# ML estimates for possibly hypothetical materials

[ML-DFT-r2SCAN] ordered Cs0.5K0.5Al0.5Ga0.5Te2(210) slab (#99): ionization energy = 4.62 eV
[ML-r2SCAN+rVV10] TiTe2 contact to monolayer GaSe: unrelaxed work of separation = 0.25 J/m²